These calculated values have been blurred a little, so none is exact

crystal	symmetry	system	method	result
monoclinic HfZrO$_4$	No. 7	magnesium-titanium pair (MgHf–TiHf), an ordered alloy	approximate HSE06	pairing energy (energy released on pairing) for Mg$_{Hf}^{-2}$ + Ti$_{Hf}^{-2}$ -> (Mg$_{Hf}$-Ti$_{Hf}$)$^{-4}$ -0.48 eV
zinc-blende AlAs	-	silicon-hydrogen pair (Si$_{Al}$–H$_{i}$)	approximate HSE06	pairing energy (energy released on pairing) for Fermi energy at the valence band edge -0.29 eV
wurtzite GaN	P63mc	Mn on Ga's site next to interstitial N	approximate HSE06	(0/-1) acceptor level below the conduction band 0.38 eV
zinc-blende GaAs	F-43m	C on As's site next to Se on As's site	approximate HSE06	pairing energy (energy released on pairing) for C$_{As}^{-1}$ + Se$_{As}^{+1}$ -> (C$_{As}$-Se$_{As}$)$^{0}$ -0.07 eV
MgO	Fm-3m	Al on Mg's site next to Ti on Mg's site	approximate HSE06	(+2/+1) double donor level below the conduction band 2.58 eV
zircon-type ZrSiO$_4$	No. 141	oxygen-vacancy-assisted migration of oxygen-site chlorine, +3 charge state	approximate r²SCAN	migration barrier in all three dimensions 3.39 eV
monoclinic ZrO$_2$	No. 14	Ru$_{i}$ migration, +4 charge state, unpaired electrons: 2	approximate r²SCAN	E$_{mig}$ along [1 0 1] 3 eV
zinc-blende GaP	No. 216	tellurium-zinc pair (TeP–ZnGa)	approximate HSE06	pairing energy (energy released on pairing) for neutral pair from neutral constituents 2.94 eV